Surrogate-model predictions for known or invented materials (not first-principles results):

When the interface of β-Al$_{x}$In$_{1-x}$GaO$_{3}$ (x = 0.75) with β-Al$_{1.25}$In$_{0.5}$Ga$_{0.25}$O$_{3}$, coherently strained to (001)-oriented β-Ga$_{2}$O$_{3}$ is calculated with an ML model of a dielectric-dependent hybrid + spin-orbit coupling (remark: this method failed a lab check), the band offset CBM(β-Al$_{1.25}$In$_{0.5}$Ga$_{0.25}$O$_{3}$) − CBM(β-Al$_{0.75}$In$_{0.25}$GaO$_{3}$) is 0.01 eV.

We ran ML-r²SCAN with hybrid band edges on the 4H-SiC/amorphous Si$_{0.8}$B$_{0.2}$O$_{1.9}$ interface (remark: a learned potential made the glass; this method failed a lab check) and found that its conduction-band offset ΔE$_{c}$ (Si$_{0.8}$B$_{0.2}$O$_{1.9}$ relative to 4H-SiC) is 3.29 eV.

We ran ML-r²SCAN+rVV10 on the (11-20) surface of Hg3In2Se6 in R3 and found that its surface energy γ is 0.39 J m⁻².

When the interface of Zn$_{x}$Cd$_{1-x}$Se (x = 0.4375) with Zn$_{0.1875}$Cd$_{0.8125}$S$_{0.6875}$Se$_{0.3125}$, coherently strained to (001)-oriented InP is calculated with ML-HSE06 + spin-orbit coupling (remark: this method failed a lab check), the band offset CBM(Zn$_{0.1875}$Cd$_{0.8125}$S$_{0.6875}$Se$_{0.3125}$) − CBM(Zn$_{0.4375}$Cd$_{0.5625}$Se) is -0.09 eV.